Estimates from a network trained on simulations for real and hypothetical materials.

formula  space group  theory  shear modulus of elasticity [GPa]
Ge10H8CuN2O6V2  P-1  ML-r²SCAN+rVV10  13.7
Tl2CuLiSe4  P1  ML-r²SCAN+D4  15.3
MoZr3C2  P3m1  ML-r²SCAN+rVV10  72
Mn8V6TeSe  R3m  ML-DFT-r2SCAN  54
DyLiO2  I4_1/amd  ML-DFT-r2SCAN  60
Cs2K2Al6SeO12  I-43m  ML-DFT-r2SCAN  34.6
Ca2AgZn3  Fmmm  ML-DFT-r2SCAN  19.8
Y4VP5  I4/m  ML-DFT-r2SCAN  63